A fitted model's guesses for real and hypothetical materials (not calculations).

CaHgRhAs2 (I-4m2) by ML-r2SCAN meta-GGA -> plasma frequency ωp 3.6 eV
Sr3Ir7Co4 (C2/m) by ML-r2SCAN meta-GGA -> plasma frequency ωp 2.5 eV
BaMg2Hg9 (P2_1/c) by ML-r2SCAN meta-GGA -> plasma frequency ωp 3.9 eV
Sc2VFe2Ni2Ir (P312) by ML-r2SCAN meta-GGA -> plasma frequency ωp 2.6 eV
ZnAl2B6 (P6/mmm) by ML-r2SCAN+rVV10 -> plasma frequency ωp 7.2 eV
Hf2Pd3Ni6 (C2/m) by ML-r2SCAN meta-GGA -> plasma frequency ωp 3.1 eV
CoSn2Si2 (P-3m1) by ML-r2SCAN meta-GGA -> plasma frequency ωp 5.2 eV
V12FeGa3 (P-31m) by ML-r2SCAN meta-GGA -> plasma frequency ωp 2.2 eV
Co4Ga3Sn (Im-3m) by ML-r2SCAN+rVV10 -> plasma frequency ωp 4.4 eV
Cu10RuPt3W (P6_3/m) by ML-r2SCAN meta-GGA -> plasma frequency ωp 3.3 eV
Li2In6Cu3Ge4 (C2/m) by ML-r2SCAN meta-GGA -> plasma frequency ωp 4.7 eV
CaLa6Mg (C2/m) by ML-r2SCAN meta-GGA -> plasma frequency ωp 2.2 eV